Surrogate-model predictions

Formula, Method, Remark, W_sep [J m⁻²]
hexagonal SrP(10-10)/tetragonal CaO2(001) interface, estimated r²SCAN+rVV10, -, 1.94
cubic GeTe(110)/orthorhombic BaCu2S2(001) interface, estimated r²SCAN+rVV10, -, 0.71
orthorhombic Pd2B(010)/half-Heusler TaRuSb(100) interface, estimated r²SCAN+rVV10, this method failed a lab check: work of separation, 2.62
antifluorite Rh2P(110)/tetragonal Cu2ZnSnSe4(100) interface, estimated r²SCAN+rVV10, this method failed a lab check: work of separation, 1.66
tetragonal HfSiS(001)/t-ZrO2(001) interface, estimated r²SCAN+rVV10, this method failed a lab check: work of separation, 2.05
tetragonal Ta2Si(101)/cubic BaO(100) interface, estimated r²SCAN+rVV10, this method failed a lab check: work of separation, 1.76
tetragonal ZnP2(001)/rhombohedral B(01-12) interface, estimated r²SCAN+rVV10, -, 2.65
hexagonal SrAs(10-10)/orthorhombic YCuS2(100) interface, estimated r²SCAN+rVV10, -, 0.92
orthorhombic SrCaGe(100)/orthorhombic FeSe2(010) interface, estimated r²SCAN+rVV10, -, 1.74
Fm-3m Au(111) on P4/nmm InBi(001), estimated r²SCAN+rVV10, -, 0.98
cubic IrP3(100)/orthorhombic Pb2OClF(010) interface, estimated r²SCAN+rVV10, -, 0.47
I4/mmm TaNi2(112) on F-43m GaN(110), estimated r²SCAN+rVV10, this method failed a lab check: work of separation, 3.69
P4/mmm Ba2Nb5O9(001) on Pm-3m ScPd3(100), estimated r²SCAN+rVV10, -, 2
cubic YSe(100)/monoclinic As2Te3(100) interface, estimated r²SCAN+rVV10, this method failed a lab check: work of separation, 0.53
Cmce CoGe2(110) on I41/amd Sn(110), estimated r²SCAN+rVV10, -, 2.06
hexagonal Ru(0001)/rhombohedral RbLaS2(0001) interface, estimated r²SCAN+rVV10, this method failed a lab check: work of separation, 0.35
hexagonal NiSb(10-10)/rhombohedral RbLaS2(10-14) interface, estimated r²SCAN+rVV10, this method failed a lab check: work of separation, 0.43
Ca-ended CaZrO3(010)–Sr(001) interface, estimated r²SCAN+rVV10, this method failed a lab check: a work of adhesion's change between two substrates, 0.87
Tl(0001) on SrHfO3(001) (orthorhombic perovskite structure), estimated r²SCAN+rVV10, this method failed a lab check: a work of adhesion's change between two substrates, 0.62
B2 YbIn(111)/cubic ZrRu(100) interface, estimated r²SCAN+rVV10, -, 3.53
Ta-ended Ta2N(10−11)–Re(0001) interface, estimated r²SCAN+rVV10, "this method has passed no lab check, and failed one on pairs that react", 4.98
orthorhombic Pd3S(001)/face-centered cubic Pb(100) interface, estimated r²SCAN+rVV10, -, 2.33
Fm-3m CsF(100) on P4/nmm ThOSe(001), estimated r²SCAN+rVV10, -, 0.29
tetragonal MnAl(001)/cubic BN(110) interface, estimated r²SCAN+rVV10, this method failed a lab check: work of separation, 2.19
CoSi(001)–W(110) interface, estimated r²SCAN+rVV10, "this method has passed no lab check, and failed one on pairs that react", 4.79
cubic Ti2C(111)/tetragonal CoPt(101) interface, estimated r²SCAN+rVV10, -, 5.2
trigonal Te(10-10)/rhombohedral RbNdO2(0001) interface, estimated r²SCAN+rVV10, -, 0.46
Fm-3m Au(111) on I41/a ZrGeO4(001), estimated r²SCAN+rVV10, this method failed a lab check: work of separation, 0.61
orthorhombic PrScO3(001)/hexagonal MoSe2(0001) interface, estimated r²SCAN+rVV10, -, 0.56
hexagonal Ti(0001)/ε-Ni3N(0001) interface, estimated r²SCAN+rVV10, -, 6.21
cubic Mo3Si(110)/cubic V3Sn(100) interface, estimated r²SCAN+rVV10, -, 4.98
face-centered cubic Rh(110)/orthorhombic HfSi2(021) interface, estimated r²SCAN+rVV10, -, 4.91